Approximate values from a learned model for materials that may not exist:

| formula | symmetry | case | theory | remark | result |
|---|---|---|---|---|---|
| tetragonal Y2Ag7O2Br7Cl2 | I4/mmm, No. 139 | - | ML-r2SCAN | - | formation energy from the elements -1.21 eV atom⁻¹ |
| Zn2TeSe | I-42d | - | ML-r²SCAN+rVV10 | without LO-TO splitting | top zone-centre optical mode 214 cm^-1 |
| triclinic La4O3Br4 | P1, No. 1 | - | ML-r2SCAN | - | predicted band gap E_g 0.88 eV |
| body-centered cubic Ru | - | single copper impurity atom | ML-r2SCAN | - | ΔH_sol (elemental solute reference) 0.69 eV |
| Ga0.0625In0.9375P/Al0.5Ga0.5As0.375Sb0.625 interface, pseudomorphic on InP(001) | - | - | ML-HSE06 + SOC | this method failed a lab check | VBO (In0.9375Ga0.0625P relative to Al0.5Ga0.5As0.375Sb0.625) -0.75 eV |
| cubic Na3Li3Sc2F12 | Ia-3d, No. 230 | - | ML-r²SCAN, quasi-harmonic to first order | - | r²SCAN orientation-averaged coefficient of linear thermal expansion at room temperature 25.9 10⁻⁶/K |
| Ga0.5In0.5As/In0.125Al0.5625Ga0.3125As0.5P0.5 interface, pseudomorphic on GaAs(001) | - | - | ML-HSE06 + SOC | this method failed a lab check | VBO (In0.5Ga0.5As relative to In0.125Al0.5625Ga0.3125As0.5P0.5) 0.68 eV |
| orthorhombic BaMnInSbO7 | Cmmm, No. 65 | - | ML-r²SCAN+U | - | formation energy from the elements -2.10 eV atom⁻¹ |
| Be2Si2As3P | C2 | Fe on Be's site | ML-r²SCAN with HSE06 band edges | further charges may be stable | (0/-) charge transition level above the VBM 1.37 eV |
| tetragonal RbCuAg4O4 | P-42m, No. 111 | - | ML-r2SCAN | - | hole effective mass m_p* 1.62 m_0 |
| amorphous Al-doped TiO2 (13 cation % Al) | - | - | ML-r²SCAN with HSE06's shift | a learned potential made the glass; this method failed a lab check | predicted optical band gap (Tauc) 4.03 eV |
| amorphous Si23Ge35Ga32S10 | - | - | ML-r²SCAN+D3 | a learned potential made the glass | predicted E_g excluding tail states 1.57 eV |